A fitted model's guesses for possibly hypothetical materials:

Calculations on Zn5O4S (Pnma) with ML-r2SCAN, quasi-harmonic to first order yield a mean linear thermal expansion coefficient at 300 K from r2SCAN of 4.6 ppm/°C.
With ML-r2SCAN, we obtain for YTa (Pm-3m) a mean linear CTE at 300 K of 8.7 ppm/°C.
Calculations on MnCo<sub>3</sub>Ge<sub>2</sub> (Pmma) with ML-r2SCAN yield a mean linear CTE at 300 K of 14.2 ppm/°C.
Calculations on LiCaAs (F-43m) with ML-r2SCAN, quasi-harmonic to first order yield a mean linear thermal expansion coefficient at 300 K from r2SCAN of 16.2 ppm/°C.
Calculations on V<sub>5</sub>As<sub>6</sub> (Cmmm) with ML-r2SCAN, quasi-harmonic to first order yield a mean linear thermal expansion coefficient at 300 K from r2SCAN of 11.1 ppm/°C.
With ML-r2SCAN, we obtain for ZnCdS2 (I4/mmm) a mean linear CTE at 300 K of 9.8 ppm/°C.
Calculations on CoO2 (I41/amd) with ML-r2SCAN, quasi-harmonic to first order yield a mean linear thermal expansion coefficient at 300 K from r2SCAN of 5.5 ppm/°C.
With ML-r2SCAN, quasi-harmonic to first order, we obtain for HgAl2S4 (Imma) a mean linear thermal expansion coefficient at 300 K from r2SCAN of 7.3 ppm/°C.
Calculations on tau4-FeAl<sub>3</sub>Si<sub>2</sub> (Pbcn) with ML-r2SCAN yield a mean linear CTE at 300 K of 10.1 ppm/°C.
With ML-r2SCAN, quasi-harmonic to first order, we obtain for TiFeAl (Imma) a mean linear thermal expansion coefficient at 300 K from r2SCAN of 9.4 ppm/°C.
Calculations on Nd<sub>2</sub>Cu<sub>2</sub>O<sub>5</sub> (Pbam) with ML-r2SCAN, quasi-harmonic to first order yield a mean linear thermal expansion coefficient at 300 K from r2SCAN of 11.5 ppm/°C.
Calculations on Ba<sub>2</sub>Ta<sub>3</sub>Si<sub>8</sub> (R32) with ML-r2SCAN yield a mean linear CTE at 300 K of 8.3 ppm/°C.
With ML-r2SCAN, quasi-harmonic to first order, we obtain for ErNi5Al2 (Immm) a mean linear thermal expansion coefficient at 300 K from r2SCAN of 11.1 ppm/°C.
Calculations on In<sub>2</sub>GaN<sub>3</sub> (Cmc2<sub>1</sub>) with ML-r2SCAN, quasi-harmonic to first order yield a mean linear thermal expansion coefficient at 300 K from r2SCAN of 4.1 ppm/°C.
With ML-r2SCAN, quasi-harmonic to first order, we obtain for BaZn<sub>2</sub>Ge<sub>2</sub>O<sub>7</sub> (C2/c) a mean linear thermal expansion coefficient at 300 K from r2SCAN of 7.4 ppm/°C.
With ML-r2SCAN, we obtain for PaBeFeSi (P-6m2) a mean linear CTE at 300 K of 8.9 ppm/°C.
With ML-r2SCAN, quasi-harmonic to first order, we obtain for Y<sub>2</sub>AgSi (Amm2) a mean linear thermal expansion coefficient at 300 K from r2SCAN of 11.4 ppm/°C.
With ML-r2SCAN, quasi-harmonic to first order, we obtain for SiSn<sub>2</sub>P<sub>4</sub>O<sub>12</sub> (R3m) a mean linear thermal expansion coefficient at 300 K from r2SCAN of 7.7 ppm/°C.
With ML-r2SCAN, we obtain for Ta<sub>2</sub>Al<sub>2</sub>C (P6<sub>3</sub>/mmc) a mean linear CTE at 300 K of 6.8 ppm/°C.
With ML-r2SCAN, we obtain for Fe<sub>3</sub>Al (Pm-3n) a mean linear CTE at 300 K of 11.4 ppm/°C.
Calculations on Fe<sub>3</sub>NiGe<sub>4</sub>O<sub>12</sub> (P-1) with ML-r2SCAN, quasi-harmonic to first order yield a mean linear thermal expansion coefficient at 300 K from r2SCAN of 6.9 ppm/°C.
With ML-r2SCAN, quasi-harmonic to first order, we obtain for Zr2NiC (Cmcm) a mean linear thermal expansion coefficient at 300 K from r2SCAN of 7.5 ppm/°C.
With ML-r2SCAN, quasi-harmonic to first order, we obtain for W<sub>6</sub>B<sub>2</sub>C (P4mm) a mean linear thermal expansion coefficient at 300 K from r2SCAN of 5.2 ppm/°C.
Calculations on Nb<sub>4</sub>Ni<sub>3</sub>Pd<sub>8</sub>Au<sub>6</sub> (C2/m) with ML-r2SCAN, quasi-harmonic to first order yield a mean linear thermal expansion coefficient at 300 K from r2SCAN of 11.4 ppm/°C.